Machine-learning estimates, not calculations

formula & symmetry & system & method & result \\
\hline
CuAu-type In$_{0.5}$Ga$_{0.5}$As & - & P-Cr pair (P$_\text{In}$–Cr$_\text{i}$), an ordered alloy & ML-estimated HSE & pairing energy (positive means attraction) for (P$_\text{In}$–Cr$_\text{i}$)$^{0}$ formed from P$_\text{In}^{0}$ + Cr$_\text{i}^{+1}$ + e⁻ 0.82 eV \\
2H-WS$_2$ & - & Be-H pair (Be$_\text{W}$–H$_\text{i}$) & surrogate HSE & pairing energy (positive means attraction) for neutral pair from neutral constituents 2.23 eV \\
monoclinic ZnGaInO$_4$ & No. 10 & Mg-W pair (Mg$_\text{Zn}$–W$_\text{Ga}$), an ordered alloy & ML-HSE & pairing energy (positive means attraction) for Fermi level in the middle of the gap 0 eV \\
ferroelectric orthorhombic HfO$_2$ & - & As-Na pair (As$_\text{O}$–Na$_\text{Hf}$) & surrogate HSE & pairing energy (positive means attraction) for (As$_\text{O}$–Na$_\text{Hf}$)$^{+2}$ formed from As$_\text{O}^{+5}$ + Na$_\text{Hf}^{-3}$ 4.22 eV \\
hexagonal La2O3 & P-3m1 & Si on La's site next to interstitial N & ML-predicted HSE & pairing energy (positive means attraction) for Fermi level at the conduction band minimum 0.92 eV \\
ZnO & - & F-Ta pair (F$_\text{O}$–Ta$_\text{Zn}$) & surrogate HSE & pairing energy (positive means attraction) for neutral pair from neutral constituents -0.68 eV \\
AlN & - & As-Fe pair (As$_\text{N}$–Fe$_\text{Al}$) & ML-predicted HSE & pairing energy (positive means attraction) for Fermi level in the middle of the gap 0.54 eV \\
2H-MoS$_2$ & No. 194 & Hf-H pair (Hf$_\text{Mo}$–H$_\text{i}$) & ML-HSE & pairing energy (positive means attraction) for (Hf$_\text{Mo}$–H$_\text{i}$)$^{-1}$ formed from Hf$_\text{Mo}^{-2}$ + H$_\text{i}^{+1}$ 1.2 eV \\
Si & - & As-Sr pair (As$_\text{Si}$–Sr$_\text{Si}$) & ML-estimated HSE & pairing energy (positive means attraction) for Fermi level at the conduction band minimum 1.39 eV \\
cubic Sc2O3 & Ia-3 & Hf on Sc's site next to interstitial Be & ML-predicted HSE & pairing energy (positive means attraction) for (Hf$_\text{Sc}$–Be$_\text{i}$)$^{0}$ formed from Hf$_\text{Sc}^{0}$ + Be$_\text{i}^{0}$ 0.51 eV \\
4H-SiC & No. 186 & Se-Na pair (Se$_\text{C}$–Na$_\text{i}$) & surrogate HSE & pairing energy (positive means attraction) for (Se$_\text{C}$–Na$_\text{i}$)$^{+1}$ formed from Se$_\text{C}^{0}$ + Na$_\text{i}^{+1}$ 0.41 eV \\
α-Al$_2$O$_3$ & - & Be-Cu pair (Be$_\text{Al}$–Cu$_\text{i}$) & surrogate HSE & pairing energy (positive means attraction) for (Be$_\text{Al}$–Cu$_\text{i}$)$^{-2}$ formed from Be$_\text{Al}^{-1}$ + Cu$_\text{i}^{-1}$ 0.29 eV \\
baddeleyite (ZrO$_2$) & - & In-Ta pair (In$_\text{Zr}$–Ta$_\text{Zr}$) & surrogate HSE & pairing energy (positive means attraction) for neutral pair from neutral constituents 4.26 eV \\
monoclinic ordered Hf$_{0.5}$Zr$_{0.5}$O$_2$ & No. 7 & Sr-Cr pair (Sr$_\text{Hf}$–Cr$_\text{i}$), an ordered alloy & ML-estimated HSE & pairing energy (positive means attraction) for Fermi level in the middle of the gap 1.1 eV \\
CdTe & - & Fe-Na pair (Fe$_\text{i}$–Na$_\text{i}$) & estimated HSE & pairing energy (positive means attraction) for neutral pair from neutral constituents 0.12 eV \\
zinc-blende SiGe & F-43m & Pd on Ge's site next to Sc on Ge's site, an ordered alloy & estimated HSE & pairing energy (positive means attraction) for (Pd$_\text{Ge}$–Sc$_\text{Ge}$)$^{-2}$ formed from Pd$_\text{Ge}^{-1}$ + Sc$_\text{Ge}^{-1}$ -0.02 eV \\
zinc-blende BN & - & Zr-vacancy pair (Zr$_\text{B}$–V$_\text{B}$) & ML-predicted HSE & pairing energy (positive means attraction) for (Zr$_\text{B}$–V$_\text{B}$)$^{+1}$ formed from Zr$_\text{B}^{+1}$ + V$_\text{B}^{0}$ 1.84 eV \\
tetragonal SrTiO3 & I4/mcm & Li on Ti's site next to interstitial Cl & ML-HSE & pairing energy (positive means attraction) for neutral pair from neutral constituents 2.34 eV \\
diamond (C) & - & Ge–vacancy pair (Ge$_\text{C}$–V$_\text{C}$) & ML-HSE & pairing energy (positive means attraction) for (Ge$_\text{C}$–V$_\text{C}$)$^{+1}$ formed from Ge$_\text{C}^{0}$ + V$_\text{C}^{+1}$ 5.86 eV \\
rutile TiO$_2$ & - & Cr-H pair (Cr$_\text{i}$–H$_\text{i}$) & ML-estimated HSE & pairing energy (positive means attraction) for (Cr$_\text{i}$–H$_\text{i}$)$^{+3}$ formed from Cr$_\text{i}^{+2}$ + H$_\text{i}^{+1}$ 0.13 eV \\
monoclinic Ga$_2$O$_3$ & - & Na-O pair (Na$_\text{Ga}$–O$_\text{i}$) & ML-HSE & pairing energy (positive means attraction) for Fermi level in the middle of the gap 1.08 eV \\
bixbyite In2O3 & Ia-3 & Sn on In's site next to Te on O's site & ML-predicted HSE & pairing energy (positive means attraction) for (Sn$_\text{In}$–Te$_\text{O}$)$^{+7}$ formed from Sn$_\text{In}^{+1}$ + Te$_\text{O}^{+6}$ -1.84 eV \\
alpha-quartz SiO$_2$ & No. 154 & Hf-Li pair (Hf$_\text{Si}$–Li$_\text{Si}$) & ML-estimated HSE & pairing energy (positive means attraction) for neutral pair from neutral constituents 1.72 eV \\
cubic Y$_2$O$_3$ & No. 206 & Al-Ni pair (Al$_\text{Y}$–Ni$_\text{i}$) & ML-HSE & pairing energy (positive means attraction) for neutral pair from neutral constituents 0.76 eV \\